Estimated by a model fitted to DFT

orthorhombic Pd$_{3}$B(010) grown on cubic Al(111) was studied in ML-r²SCAN+rVV10, where its work of separation equals 3.9 J/m².
Within ML-r²SCAN+rVV10, Fm-3m VN(100) on Fm-3m MgO(100) (remark: this method failed a lab check: work of separation) is found to have a work of separation of 2.3 J/m².
Within ML-r²SCAN+rVV10, tetragonal Nb$_{3}$Si$_{2}$(110) grown on tetragonal W$_{5}$Si$_{3}$(110) is found to have a work of separation of 4.7 J/m².
Within ML-r²SCAN+rVV10, P63/mmc TiSe(10-10) on P-62m Pt2Ge(10-10) is found to have a work of separation of 2.1 J/m².
hexagonal SrPd$_{5}$(10$\bar{1}$0) grown on tetragonal CaGeN$_{2}$(101) was studied in ML-r²SCAN+rVV10 (remark: this method failed a lab check: work of separation), where its work of separation equals 2.3 J/m².
Within ML-r²SCAN+rVV10, cubic AlAs(110) grown on cubic PtP$_{2}$(100) is found to have a work of separation of 1.7 J/m².
tetragonal YSi$_{2}$(001) grown on tetragonal Ba$_{2}$Nb$_{5}$O$_{9}$(001) was studied in ML-r²SCAN+rVV10, where its work of separation equals 1.2 J/m².
tetragonal AgGaTe$_{2}$(101) grown on tetragonal HfO$_{2}$(101) was studied in ML-r²SCAN+rVV10, where its work of separation equals 0.5 J/m².
Within ML-r²SCAN+rVV10, orthorhombic Pt$_{2}$Ge$_{3}$(100) grown on cubic TbZn(110) is found to have a work of separation of 3 J/m².
cubic Ir(111) grown on cubic KI(110) was studied in ML-r²SCAN+rVV10 (remark: this method failed a lab check: work of separation), where its work of separation equals 0.7 J/m².
orthorhombic ZrSi(001) grown on monoclinic Nb$_{6}$C$_{5}$(021) was studied in ML-r²SCAN+rVV10, where its work of separation equals 3.2 J/m².
Within ML-r²SCAN+rVV10, orthorhombic CaTiO$_{3}$(001) grown on rhombohedral BiAlO$_{3}$(11$\bar{2}$0) is found to have a work of separation of 2.8 J/m².
monoclinic NbAs$_{2}$(001) grown on trigonal MgBr$_{2}$(0001) was studied in ML-r²SCAN+rVV10 (remark: this method failed a lab check: work of separation), where its work of separation equals 0.3 J/m².
Within ML-r²SCAN+rVV10, tetragonal TiGa$_{3}$(112) grown on monoclinic Pt$_{3}$Si(11$\bar{1}$) is found to have a work of separation of 3.3 J/m².
cubic ScS(100) grown on tetragonal TiAlN$_{2}$(110) [rock salt (100)] was studied in ML-r²SCAN+rVV10, where its work of separation equals 0.8 J/m².
Within ML-r²SCAN+rVV10, cubic TbAs(100) grown on cubic ZrRh$_{3}$(111) is found to have a work of separation of 2.7 J/m².
cubic MgPd(110) grown on monoclinic NdB$_{3}$O$_{6}$(10$\bar{1}$) was studied in ML-r²SCAN+rVV10 (remark: this method failed a lab check: work of separation), where its work of separation equals 0.8 J/m².
Within ML-r²SCAN+rVV10, cubic HgF$_{2}$(100) grown on tetragonal Cu$_{2}$ZnSnS$_{4}$(001) is found to have a work of separation of 1.2 J/m².
tetragonal Cu$_{2}$CdSnTe$_{4}$(001) grown on orthorhombic ZnCl$_{2}$(010) was studied in ML-r²SCAN+rVV10, where its work of separation equals 0.5 J/m².
hexagonal Ho(10$\bar{1}$0) grown on orthorhombic NiSi(111) was studied in ML-r²SCAN+rVV10, where its work of separation equals 3.8 J/m².
Within ML-r²SCAN+rVV10, tetragonal TiAlN$_{2}$(001) [rock salt (100)] grown on tetragonal LaSF(001) (remark: this method failed a lab check: work of separation) is found to have a work of separation of 1.3 J/m².
Within ML-r²SCAN+rVV10, Cmcm TiSi2(010) on Pm-3m ScPt3(100) is found to have a work of separation of 4.3 J/m².
tetragonal Ir$_{3}$Si(110) grown on rhombohedral BiI$_{3}$(0001) was studied in ML-r²SCAN+rVV10 (remark: this method failed a lab check: work of separation), where its work of separation equals 1.2 J/m².
Within ML-r²SCAN+rVV10, a Be(0001) coating on Al-terminated V$_{2}$AlC(0001) (remark: this method has passed no lab check, and failed one on pairs that react) is found to have a work of separation of 2.6 J/m².